Output of a DFT surrogate for real and hypothetical materials (not calculations)

Within an ML model of a learned potential, amorphous Al2O3-SiO2-Y2O3 (molar ratio 63.6:30.5:5.9) is found to have a ρ of 2.99 g cm⁻³. amorphous Sb60S22As13Ga5 was studied in an ML model of a learned potential, where its ρ equals 5.37 g cm⁻³. amorphous Te44Ge43Ga10Si3 was studied in an ML model of a learned potential, where its ρ equals 5.16 g cm⁻³. Within an ML model of a learned potential, amorphous Si0.66Mg0.34O1.21N0.3 is found to have a ρ of 2.63 g cm⁻³. Within an ML model of a learned potential, amorphous Al2O3-SiO2-Y2O3 (molar ratio 33.1:52.9:14) is found to have a ρ of 3.11 g cm⁻³. amorphous Al2O3-SiO2-Y2O3 (molar ratio 38:45:17.1) was studied in an ML model of a learned potential, where its ρ equals 3.26 g cm⁻³. amorphous Te79Si16Sb5 was studied in an ML model of a learned potential, where its ρ equals 5.10 g cm⁻³. amorphous Ga0.72Y0.22Al0.06O0.98N0.35 was studied in an ML model of a learned potential, where its ρ equals 4.53 g cm⁻³.